Estimates, from a fitted model

For each compound: ML-estimated band gap [electron-volts]; ML-estimated formation enthalpy [eV/at.]; ML-estimated room-temperature thermal conductivity [W/(m K)]
NiAl$_{1.6}$In$_{0.4}$O$_{4}$: 3.5, -2.61, 4.95
Gd$_{0.2}$In$_{1.8}$O$_{3}$: 3.7, -2.10, 4.80
Cs$_{2}$SnI$_{4.21}$Br$_{1.79}$: 1.4, -1.17, 0.376
In0.94Ga0.06As: 0.46, -0.29, 10.7
Cd12Si17(Pr4N29)2: 3.1, -0.61, 3.46
In$_{0.9}$Ga$_{0.1}$As$_{0.82}$P$_{0.18}$: 0.67, -0.31, 6.1
HgTl$_{2}$N: 0.59, 0.28, 6.3
Cu$_{0.297}$Ag$_{0.7139}$Li$_{0.0221}$In$_{1.011}$Te$_{1.956}$: 1.0, -0.31, 1.20
CaMnH$_{3}$N$_{3}$ [R-3, #148]: 2.0, -0.50, 4.89
Na$_{3}$Mg$_{6}$Sb$_{2}$P$_{3}$: 1.4, -0.70, 2.45
La2S3O10.8Cl1.2 [P21/c]: 7.1, -2.42, 2.42
Ga2SiGeO6: 4.7, -2.31, 5.4
GaW$_{4}$Se$_{8}$: 0.65, -0.58, 3.18
AgSnAsO: 1.0, -0.59, 1.61
Li5Ga2SiPS10: 3.4, -1.11, 2.05
CaSc$_{2}$Se$_{0.8}$S$_{3.2}$: 2.3, -2.20, 2.72